Calculated results with some random noise added

Task: estimate the approximate HSE result for a Sn substitutional on Si next to a C substitutional on Si (SnSi–CSi) in quartz (silica) [P3221, no. 154].
Answer: binding energy (positive if they attract) (C_Si(+1) + Sn_Si(0) → C_Si–Sn_Si(+1)) 0.49 eV

Task: estimate the approximate HSE result for a Li substitutional on Ga next to a Li substitutional on Ga (LiGa–LiGa) in monoclinic gallium(III) oxide.
Answer: binding energy (positive if they attract) (between neutral defects) 1.8 eV

Task: estimate the approximate HSE result for a Si substitutional on Hf next to a Lu substitutional on Hf (SiHf–LuHf) in baddeleyite-type hafnia (remark: the host may rearrange around Lu_Hf–Si_Hf(+1)).
Answer: binding energy (positive if they attract) (Lu_Hf(0) + Si_Hf(+1) → Lu_Hf–Si_Hf(+1)) 0.72 eV

Task: estimate the approximate HSE result for an interstitial H atom next to a Hf substitutional on Al (H_i–Hf_Al) in theta-aluminum oxide.
Answer: transition level above valence band (-1/-2) 6.22 eV

Q: What does approximate HSE give for a Ti substitutional on Hf next to a La substitutional on Zr (TiHf–LaZr) in ordered Hf0.5Zr0.5O2 [Pc, no. 7] (ordered alloy)?
A: The transition level above valence band (-2/-3) is 5.82 eV.

Q: What does approximate HSE give for an interstitial H atom next to an O substitutional on As (H_i–O_As) in gallium arsenide?
A: The transition level above valence band (+2/0) is 0.31 eV.